Task: estimate the ML-DFT (r2SCAN) result for the (001) surface of Sr5Fe2N4 in P4/ncc (from the bulk band edges).
Answer: IP 2.42 eV

Task: estimate the ML-DFT (r2SCAN) result for the (01-13) surface of KLi2Ba4Ru2H15 in P-3m1 (from the bulk band edges).
Answer: IP 3.63 eV

Task: estimate the ML-hybrid DFT (HSE06) result for a (10-2)-oriented Ca3InN3 surface in P21/c (from the bulk band edges).
Answer: IP 3.36 eV

Q: What does ML-r²SCAN+rVV10 give for the (001) surface of MgCdCa2Te4 in I-42m (from the bulk band edges)?
A: The IP is 6.37 eV.

Q: What does ML-r²SCAN+rVV10 give for a (10-1)-oriented MgSn24S53 surface in Cm (from the bulk band edges)?
A: The IP is 6.34 eV.

Task: estimate the ML-r²SCAN+U result for a (100)-oriented FeTiWO6 surface in P42nm (from the bulk band edges).
Answer: IP 6.49 eV

Task: estimate the ML-DFT (r2SCAN) result for the (001) surface of Cs5InTe4 in I222 (from the bulk band edges).
Answer: IP 3.24 eV

Q: What does ML-DFT (r2SCAN) give for a (10-1)-oriented K3Sr2BiO6 surface in C2/m (from the bulk band edges)?
A: The IP is 4.27 eV.

Q: What does ML-hybrid DFT (HSE06) give for a (001)-oriented NaCaWReO8 surface in I-4 (from the bulk band edges)?
A: The IP is 8.83 eV.

Q: What does ML-r²SCAN+rVV10 give for the (100) surface of OH4CoF4 in P42/mbc (from the bulk band edges)?
A: The IP is 6.35 eV.

Q: What does ML-hybrid DFT (HSE06) give for the (011) surface of TiOBr in Pmmn (from the bulk band edges)?
A: The IP is 6.38 eV.

Task: estimate the ML-DFT (r2SCAN) result for a (10-2)-oriented Ac2IrO6 surface in P21/c (from the bulk band edges).
Answer: IP 5.56 eV

Task: estimate the ML-DFT (r2SCAN) result for a (101)-oriented Sr2GeO4 surface in Pnma (from the bulk band edges).
Answer: IP 4.70 eV

Q: What does ML-hybrid DFT (HSE06) give for a (100)-oriented YGaO3 surface in Pnma (from the bulk band edges)?
A: The IP is 7.79 eV.

Task: estimate the ML-hybrid DFT (HSE06) result for the (011) surface of Ca3Ga4O9 in P-1 (from the bulk band edges).
Answer: IP 7.43 eV

Task: estimate the ML-hybrid DFT (HSE06) result for the (10-11) surface of NiTh(BO3)2 in R-3 (from the bulk band edges).
Answer: IP 7.54 eV

Q: What does ML-hybrid DFT (HSE06) give for the (110) surface of Rb2HfCl6 in Fm-3m (from the bulk band edges)?
A: The IP is 8.29 eV.

Task: estimate the ML-r²SCAN+rVV10 result for a (101)-oriented PbTeSe3 surface in Pnma (from the bulk band edges).
Answer: IP 5.14 eV

Q: What does ML-DFT (r2SCAN) give for a (10-11)-oriented Ta4SiO8 surface in R3 (from the bulk band edges)?
A: The IP is 4.76 eV.

Q: What does ML-hybrid DFT (HSE06) give for a (110)-oriented ScVO4 surface in I41/amd (from the bulk band edges)?
A: The IP is 9.10 eV.

Q: What does ML-hybrid DFT (HSE06) give for the (001) surface of TiSnS3 in Pnma (from the bulk band edges)?
A: The IP is 5.42 eV.

Q: What does ML-hybrid DFT (HSE06) give for the (001) surface of K2NaNpO4 in P2/m (from the bulk band edges)?
A: The IP is 2.55 eV.

Task: estimate the ML-r²SCAN+U result for the (01-1) surface of SrV4O10 in P-1 (from the bulk band edges).
Answer: IP 6.31 eV

Task: estimate the ML-hybrid DFT (HSE06) result for a (010)-oriented RuAs2 surface in Pnnm (from the bulk band edges).
Answer: IP 5.87 eV